# Approximate values from a learned model for real and hypothetical materials (not first-principles results)

Compound & Symmetry & Case & Method & Result \\
\hline
La2ThAl4In8 & Cm & - & ML-r²SCAN & gravimetric heat capacity at constant volume (298 K) 0.23 J/(g K) \\
Sr3Mg2Ga & #215 & - & ML-r²SCAN & real dielectric function ε_1(633 nm) -7 \\
Na2Ba6Ru2V2O17 & #194 & - & ML-r2SCAN shifted to the HSE06 gap & long-wavelength birefringence 0.06 \\
Cs2O2 (cesium peroxide) & #71 & - & ML-r²SCAN & highest longitudinal-optic (LO) polar mode frequency 646 cm-1 \\
Ca6La3Ta3CuO2 & P63mc & - & ML-r2SCAN+rVV10 & imaginary part of the interband dielectric function at 3 eV 6.7 \\
NaAlF4 (sodium tetrafluoroaluminate) & #15 & - & ML-r²SCAN & electron mass parallel to the c-axis 0.5 m_0 \\
Dy18Ni2B4S15 & #65 & - & ML-r²SCAN & r.m.s. Fermi speed 4.0 ×10⁵ m/s \\
Mn2AlCo8Si3 & I-43m & - & ML-r²SCAN & E(lowest non-FM order) − E(FM) 74 meV per magnetic atom \\
Ta6Co12SnAs3P2 & #71 & - & ML-r²SCAN & r.m.s. Fermi speed 2.4 ×10⁵ m/s \\
Rb3HgCl5 & #140 & - & ML-r²SCAN & density of states effective mass of holes 8 m_0 \\
TiSiF6 & R-3 & at 300 K & ML-r2SCAN+U & Wigner coherence term as a percentage of total κ_L 6 \\
Ca4Al2InAg3 & Cmmm & - & ML-r²SCAN & imaginary part of the interband dielectric function at 0.5 eV 70 \\